Eu₃Ga₃Sb₂P (space group Pmc2₁) by ML-r2SCANh → formation enthalpy -0.95 eV per atom
Ca₅Zn₂Sn intermetallic (space group I4/mcm) by ML-r2SCAN → formation enthalpy -0.39 eV per atom
Ca₄InIr₄Pd₂RhAu₆ (space group I4̄2m) by ML-r2SCAN → formation enthalpy -0.43 eV per atom
LiCu₂B₃Te₆ (space group I4̄2d) by ML-r2SCAN+rVV10 → formation enthalpy -0.03 eV per atom